Values estimated by a neural network for known or invented materials (not first-principles results):

[ML-r²SCAN] Sc₂(ReO₃)(ReO₄)(TeO₃) (P6₃/m): m_h = 9.1 m_0
[ML-r2SCAN+rVV10, without spin-orbit coupling, averaged at 300 K, over all directions] Cs₂AgNbSe₄ (Fddd): mean hole effective mass m_h* = 1.72 m_0
[ML-r²SCAN] Na₃VO₄ (I4/m): m_h = 8.8 m_0
[ML-r²SCAN] Li₂Ga₇ (R3m): m_h = 0.197 m_0